ML-r2SCAN and r2SCAN+rVV10 predicts that barium chromium uranium sulfide (Ba2CrUS6) in Pmmn has an ε(0) of 19.
ML-HSE06 on a learned potential's paths gives Au migration by the interstitial mechanism in AuIn5Se4S4 in P-1 (charge: 1, path: the easiest) a diffusion barrier of 0.5 eV.
ML-r2SCAN+rVV10 predicts that glassy Lu–Ge–Se (39 at.% Lu, 46 at.% Ge and 15 at.% Se) (remark: a learned potential made the glass) has a density (d) of 8.5 g/cc.
ML-r2SCAN+rVV10 predicts that palladium dioxide in P-3m1 has an effective hole mass of 2.9 m0.
ML-r2SCAN with HSE06 band edges gives SrVO3 on O-terminated diamond(110) (remark: this method failed a lab check) an electron Schottky barrier of 3.1 eV.
ML-r2SCAN and r2SCAN+rVV10 gives AgInP2Se6 in P-31c a high-frequency dielectric constant of 7.9.
ML-r²SCAN gives the (0001) face of Gd-Nb-Pd-Pt compound GdNb2Pd8Pt in R-3m a surface energy per unit area of 1.4 J m⁻².
ML-HSE06 predicts that NaDyS2 in I41/amd (remark: 4f levels left out) has a predicted band-gap energy of 3.1 eV.
ML-r2SCAN+rVV10 with HSE06 band edges gives V(110)/β-gallia-type Ga2O3(010) an electron Schottky barrier of 0.4 eV.
ML-r2SCAN+rVV10 predicts that monolayer BiOCl on Tl(0001) has an unrelaxed work of separation W_sep of 0.3 J m⁻².
ML-r²SCAN gives glassy Te0.54Nb0.4Ti0.06Ox (remark: a learned potential made the glass) a dielectric constant κ (static) of 26.
ML-HSE06 predicts that a Mo substitutional on Ta (Mo_Ta) in hexagonal perovskite Ba5Ta4O15 (remark: further charges may be stable) has an E(+1/0) - E_VBM of 3.5 eV.